Output of a DFT surrogate for real and hypothetical materials (not first-principles results):

La₂Rh₅B₄ (No. 69), (011) slab
functional: ML-RPBE
adsorption energy of N by RPBE: -1.30 eV

Pm-3m TiRu(111) deposited on R-3c PrAlO₃(10-11), lattice match 2
functional: ML-r2SCAN+rVV10 with HSE06 band edges
remark: this method failed a lab check; 4f levels left out
electron barrier: 1.38 eV

BeCN₂ (No. 36), temperature: 300
functional: ML-r2SCAN
mean lattice thermal conductivity with one isotope of each element at 300 K by the Boltzmann equation in r2SCAN: 86 W/(m K)

P-6m2 WN(10-12) deposited on R-3m Bi₂Te₂S(0001)
functional: ML-r2SCAN+rVV10 with HSE06 band edges
remark: this method failed a lab check
electron barrier: -0.72 eV